{"formula": "glassy indium-arsenic-tellurium (6 at.% In, 11 at.% As and 83 at.% Te)", "xc": "ML-r²SCAN+rVV10", "remark": "a learned potential made the glass", "gravimetric density [g/cm³]": 5.67}
{"formula": "glassy In-Zn-Ga-Ge-O (cation ratio In:Zn:Ga:Ge = 45:43:8:4)", "xc": "ML-r²SCAN+rVV10", "remark": "a learned potential made the glass", "gravimetric density [g/cm³]": 6.19}